Approximate values from a learned model (not calculations):

Q: What does ML-hybrid DFT (HSE06) give for Mn9Zn3Ni12Te8 [P-6m2]?
A: The estimated band gap is 0.0 eV.

Q: What does ML-r2SCAN with HSE06's shift give for amorphous Si55Ba25B10Al10 oxide (remark: a learned potential made the glass; this method failed a lab check)?
A: The estimated Tauc optical gap is 6.4 eV.

Task: estimate the ML-r2SCAN with HSE06's shift result for non-crystalline Si14.8Al11.5P5.4Zr4.3O53.7N10.2 (remark: a learned potential made the glass; this method failed a lab check).
Answer: estimated Tauc optical gap 4.8 eV

Q: What does an ML model of the study of a defect (r2SCAN+rVV10, against HSE06's band edges) give for iridium on the lead site in plumbous oxide [Pmn2_1] (remark: further charges may be stable)?
A: The E_form (mid-gap Fermi level, growth conditions favoring the defect) is 2.2 eV.

Task: estimate the ML-r2SCAN+rVV10 result for CsCuTe [C2/m].
Answer: average electron effective mass 0.4 m₀

Task: estimate the ML-DFT (r2SCAN) result for NaAgCdS2 [P3m1].
Answer: hole eff. mass 0.9 m₀

Task: estimate the ML-DFT (r2SCAN) result for the Cu host with Ba solute at T = 750 K.
Answer: Gibbs free energy of grain boundary segregation -2.3 eV

Q: What does ML-r2SCAN+D3 give for non-crystalline arsenic-tellurium-sulfur (17 at.% As, 9 at.% Te and 74 at.% S) (remark: a learned potential made the glass)?
A: The estimated electronic gap not counting tail states is 1.9 eV.

Task: estimate the ML-r2SCAN with HSE06's shift result for non-crystalline Si24.4La7.9Ca3.6O64.2 (remark: a learned potential made the glass; this method failed a lab check).
Answer: estimated Tauc optical gap 6.6 eV

Task: estimate the ML-r2SCAN+rVV10 with HSE06 band edges result for I4_1/amd TaBO4(100) grown on R3m MoS2(0001).
Answer: VBO (TaBO4 relative to MoS2) -3.4 eV

Task: estimate the ML-r2SCAN with HSE06's shift result for amorphous Te45Bi24Cu17Nb14 oxide (remark: a learned potential made the glass; this method failed a lab check).
Answer: estimated Tauc optical gap 3.5 eV

Task: estimate the ML-DFT (r2SCAN) result for PaPtSn [F-43m].
Answer: estimated band gap 0.3 eV

Task: estimate the ML-r2SCAN+rVV10 result for SrCdSbBr [R-3m].
Answer: formation enthalpy -1.3 eV per atom

Q: What does ML-r2SCAN+U give for RuMnAsO6 [P-31c]?
A: The bulk modulus K is 172 GPa.

Task: estimate the ML-r2SCAN+rVV10 result for Li2ZnSiTe4 [Pmn2_1].
Answer: shear modulus of elasticity 14 GPa

Task: estimate the ML-r2SCAN+U result for MgCoP2O7 [P21/c] (at 300 K).
Answer: lattice contribution to thermal conductivity in the isotopically pure limit 5 W m⁻¹ K⁻¹